Estimates for ideal, clean interfaces

Calculations on InTe(110) on an YGe3(010) substrate with surrogate r²SCAN+rVV10 yield a work of separation of 1.6 J/m².
With surrogate r²SCAN+rVV10, we obtain for Hf(0001) on a SrHg(100) substrate a work of separation of 2.4 J/m².
With surrogate r²SCAN+rVV10, we obtain for TbMg(111) on a ScSi(010) substrate a work of separation of 1.8 J/m².
With surrogate r²SCAN+rVV10, we obtain for Ni(111)/N-terminated TaN(10−12) (tungsten carbide type) (remark: this method has passed no lab check, and failed one on pairs that react) a work of separation of 2.9 J/m².
With surrogate r²SCAN+rVV10, we obtain for TiAl3(101) on a PbTe(100) substrate (remark: this method failed a lab check: work of separation) a work of separation of 1.5 J/m².
With surrogate r²SCAN+rVV10, we obtain for Er(0001) on an Al(110) substrate a work of separation of 2.7 J/m².
Calculations on NdTe(100) on a HfB12(111) substrate with surrogate r²SCAN+rVV10 yield a work of separation of 2.3 J/m².
With surrogate r²SCAN+rVV10, we obtain for Pm-3m NbRh3(110) on R-3c PrAlO3(11-20) (remark: this method failed a lab check: work of separation) a work of separation of 2.4 J/m².
With surrogate r²SCAN+rVV10, we obtain for CaAg(001) on a RhSi(110) substrate a work of separation of 2.1 J/m².
Calculations on Sc5Si3(0001) on a TaNi2(110) substrate with surrogate r²SCAN+rVV10 yield a work of separation of 3.8 J/m².
Calculations on R-3m YOF(0001) on P63mc ZnO(0001)A with surrogate r²SCAN+rVV10 yield a work of separation of 1 J/m².
With surrogate r²SCAN+rVV10, we obtain for SrO(100) on a ZnF2(100) substrate a work of separation of 0.7 J/m².
With surrogate r²SCAN+rVV10, we obtain for Pt(001)/rock salt-structured NbC(001) (remark: this method has passed no lab check, and failed one on pairs that react) a work of separation of 3.5 J/m².
With surrogate r²SCAN+rVV10, we obtain for hexagonal BN(0001) on an InAs(110) substrate a work of separation of 0.2 J/m².
Calculations on Ni5Ge3(110) on a SrO(100) substrate with surrogate r²SCAN+rVV10 (remark: this method failed a lab check: work of separation) yield a work of separation of 1.2 J/m².
With surrogate r²SCAN+rVV10, we obtain for R-3m CuRhO2(10-14) on P63/mmc BN(0001) a work of separation of 0.3 J/m².